Estimated by a model fitted to DFT

The +1 state of Si-site Na with an adjacent Si vacancy in SiC (3C) was studied in ML-predicted r2SCAN, where its diffusion barrier equals 5.34 eV.